ML estimates for real and hypothetical materials (not simulated directly)

At the ML-r2SCAN level, AgGaO$_{2}$ [R$\bar{3}$m, No. 166] shows a static ε$_{r}$ of 10.6. At the ML-r2SCAN and r2SCAN+rVV10 level, NaAuI2 [P-1] shows a static ε$_{r}$ of 6.8. According to ML-r2SCAN+U and HSE06, AlGaCrF6 [Pmmn] has a static ε$_{r}$ of 10.1. At the ML-r2SCAN level, BaSi2O2N2 [P21/c] shows a static ε$_{r}$ of 12.1. At the ML-r2SCAN level, Cu$_{3}$NbSTe$_{3}$ [R3m, No. 160] shows a static ε$_{r}$ of 8.7. At the ML-HSE06+D3 level, CoS$_{2}$SeY [Pnma, No. 62] shows a static ε$_{r}$ of 19.0. According to ML-HSE06, BrCdFO$_{3}$ [P2$_{1}$2$_{1}$2$_{1}$, No. 19] has a static ε$_{r}$ of 7.2. At the ML-PBE0 level, Na2TiNbGe2O8(PO4) [Cc] shows a static ε$_{r}$ of 16.3. According to ML-r2SCAN and r2SCAN+rVV10, LuSO3·H2O [P21/c] has a static ε$_{r}$ of 8.2. According to ML-HSE06, Ca$_{6}$O$_{9}$Sc$_{2}$ [P$\bar{3}$1m, No. 162] has a static ε$_{r}$ of 15.7. According to ML-r2SCAN and HSE06, ordered BeZn$_{0.6}$Hg$_{0.4}$Se$_{0.8}$S$_{1.2}$ [Cc, No. 9] has a static ε$_{r}$ of 10.0. According to ML-r2SCAN and r2SCAN+rVV10, ordered BeZn$_{0.5}$Cd$_{0.5}$HgTe$_{3}$ [P1, No. 1] has a static ε$_{r}$ of 12.7. According to ML-r2SCAN and HSE06, CuF$_{6}$InLi [P$\bar{4}$3m, No. 215] has a static ε$_{r}$ of 7.4. At the ML-r2SCAN level, Ba₂SmSbO₆ [P2₁/c] shows a static ε$_{r}$ of 20.9. According to ML-HSE06, CdNa$_{2}$S$_{2}$SiTe$_{2}$ [Fmm2, No. 42] has a static ε$_{r}$ of 10.5. According to ML-r2SCAN+U and HSE06, Co$_{2}$LaNa$_{3}$O$_{6}$ [C2/m, No. 12] has a static ε$_{r}$ of 13.0. At the ML-r2SCAN level, CuS$_{3}$SrY [Cmcm, No. 63] shows a static ε$_{r}$ of 14.5. At the ML-r2SCAN level, SnGeTe2 [R3m] shows a static ε$_{r}$ of 35.2. According to ML-r2SCAN, MgN$_{2}$SrZn [C2/m, No. 12] has a static ε$_{r}$ of 15.6. At the ML-r2SCAN+U and HSE06 level, BaAl₂NiO₅ [P6̄2m] shows a static ε$_{r}$ of 11.2. According to ML-r2SCAN and HSE06, La3MnScS7 [P63] has a static ε$_{r}$ of 19.8. At the ML-HSEsol level, chalcopyrite MgP$_{2}$Sn shows a static ε$_{r}$ of 10.2. According to ML-r2SCAN+U and HSE06, Ag$_{3}$Cr$_{7}$F$_{14}$O$_{5}$ [P2$_{1}$, No. 4] has a static ε$_{r}$ of 7.9. At the ML-r2SCANh level, AgAs$_{2}$PbSe$_{5}$Tl [P$\bar{1}$, No. 2] shows a static ε$_{r}$ of 24.9.